Estimates, from a fitted model

Each compound, then its ML-estimated bulk modulus [GPa]
HP3, 12.9
SnHg3, 39.8
Sr2LuCoO5, 112
Mn4F5, 74
Pb0.91Cd0.09Te, 40.9
Pt0.08Pd0.92Al5 (space group I4/mcm), 106
Ba3MgPdO6, 107
CrMnGeCo, 178
PtAs1.4P0.6, 212
NiSe2O5, 42.5
AuPtZn, 182
Sr2GdTaO6, 144
ZnFe1.88In0.12O4, 173
MnAlCoMo (space group Im-3m, No. 229), 178
Rh3N, 263
Cu2MnGa (space group Fm-3m, No. 225), 108
CaSnP2, 49.4
Cs2SeI6 (space group Fm-3m, No. 225), 12.5
V1.5Co1.5S2, 119
CsAg4Se3, 34.5
NaEr(SiO3)2, 95
In2Ag3SI7, 14.2
EuNiO2, 121
Cr2GeO4, 133
Dy2Sn2S7, 72
AgAu10, 169
Ta7Fe3O19, 198
Al2(FeGe)3, 130
HoIr3, 214
MgH, 43.4
FeBi2O, 56
Cd1.88Co0.12As2O7, 102